Properties predicted by machine learning for known or invented materials (not first-principles results)

Formula; Symmetry; Case; Method; Remark; Result
Bi5Sb5F12; I222, No. 23; -; ML-DFT-HSE06; -; estimated E_gap 1.0 eV
amorphous Se49Te26Sb15Ag10; -; -; ML-r2SCAN with HSE06's shift; "a learned potential made the glass; this method failed a lab check"; estimated optical band gap (Tauc) 0.7 eV
Ga4BiTe7; P-4m2; -; ML-r2SCAN+rVV10; -; bulk modulus B0 26 GPa
BiReO5; P-1, No. 2; -; ML-DFT-r2SCAN; -; ΔHf -1.6 eV atom⁻¹
P(010)/BaSnO3(100); -; -; ML-r2SCAN+rVV10 with HSE06 band edges; -; hole barrier from P into BaSnO3 1.9 eV
Sc2Te2Se; P6_3/mmc, No. 194; -; ML-DFT-r2SCAN; -; bulk modulus B0 30 GPa
CdF2(110) (fluorite type)–Nb(110) interface; -; -; ML-r2SCAN+rVV10; this method failed a lab check; work of separation 2.2 J m⁻²
Ba3Pa2O8; R-3m, No. 166; neutral missing O atom (V_O), O-rich; ML-DFT-r2SCAN; -; formation energy 6.1 eV
Mg16Al12F; Cm, No. 8; -; ML-DFT-r2SCAN; -; ΔHf -0.1 eV atom⁻¹
La5Al3; P6_3/mcm, No. 193; -; ML-DFT-r2SCAN; -; plasma frequency ωp 2.0 eV
Na6Mg4MnCdS9; Cmc2_1, No. 36; -; ML-DD-RSH-CAM with spin-orbit coupling; -; estimated E_gap 4.5 eV
Cr; Im-3m; dilute Mn solute; ML-DFT-r2SCAN; -; solution energy relative to the elemental solute 0.3 eV
two-layer WS2; -; -; ML-r2SCAN+rVV10; this method failed a lab check; work of separation 0.34 J m⁻²
C49-TiSi2/O-terminated diamond(111) stack; -; -; ML-r2SCAN with HSE06 band edges; this method failed a lab check; φBn 3.2 eV
monolayer ZrSe3 on Pb(111); -; -; ML-r2SCAN+rVV10; -; unrelaxed W_sep 0.7 J m⁻²
Cs2Mg3Te4; Ibam, No. 72; Ba-for-Mg substitution (Ba_Mg); an ML model of the study of a defect (r2SCAN+rVV10, against HSE06's band edges, with one trapped carrier's self-interaction removed); further charges may be stable; formation energy of the defect with the Fermi level at mid-gap, under growth conditions that favour it 1.1 eV
Ge2Al3Te; Pmma, No. 51; -; ML-DFT-r2SCAN; -; shear modulus G 24 GPa
Sm2Mg5Cr2InGe15; R3m, No. 160; -; ML-DFT-r2SCAN; -; plasma frequency ωp 2.1 eV
amorphous Hf47Zr35Ti18 oxide; -; -; ML-r2SCAN+rVV10; a learned potential made the glass; ρ 7.2 g cm⁻³
TiV3Ir3PbO18; R3c; -; ML-DFT-r2SCAN; -; plasma frequency ωp 0.6 eV
Ta3Be16AlCuNi3O24; P-1, No. 2; -; ML-r2SCAN+U; without LO-TO splitting; highest-frequency Γ mode without LO–TO splitting 988 1/cm
GeSb2Te4(0001)/BaS(100); -; -; ML-r2SCAN+rVV10 with HSE06 band edges; -; hole barrier from GeSb2Te4 into BaS 0.7 eV
junction between Si1−xGex (x = 0.1875) and Si1−xGex (x = 0.5625), (110) orientation, at the in-plane lattice constant of Si0.84375Ge0.15625; -; -; ML-HSE06+SOC; this method failed a lab check; hole barrier from Si0.8125Ge0.1875 into Si0.4375Ge0.5625 -0.4 eV
amorphous Al53Mg47 oxynitride with 50% N; -; -; ML-r2SCAN with HSE06's shift; "a learned potential made the glass; this method failed a lab check"; estimated optical band gap (Tauc) 3.5 eV
ZnPdF6; R-3, No. 148; Mg-for-Zn substitution (Mg_Zn); ML-DD-RSH-CAM; further charges may be stable; acceptor level (0/1-) above Ev 5.2 eV
LiCa6InTe4S4; P-1, No. 2; -; ML-DFT-HSE06; -; estimated E_gap 2.1 eV
V2Ir9Ga; P4/mmm; -; ML-DFT-r2SCAN; -; ΔHf -0.4 eV atom⁻¹
largely disordered PbMg electrode on Al2O3, with 2 interfacial O atoms per nm²; -; -; ML-DFT-r2SCAN; a learned potential made the glass; rigid work of separation 2.4 J m⁻²
MoNi3 on β-Ga2O3(001); -; -; ML-DFT-r2SCAN; -; interfacial energy σ 2.1 J m⁻²
amorphous Se59Te26Ge10Sb5; -; -; ML-r2SCAN with HSE06's shift; "a learned potential made the glass; this method failed a lab check"; estimated optical band gap (Tauc) 1.1 eV
1L-BiOBr on a TiS2 electrode; -; -; ML-r2SCAN+rVV10 with HSE06 band edges; this method failed a lab check; φBn 1.1 eV
Sr2CuO2I; R-3m, No. 166; -; ML-DFT-r2SCAN; -; bulk modulus B0 50 GPa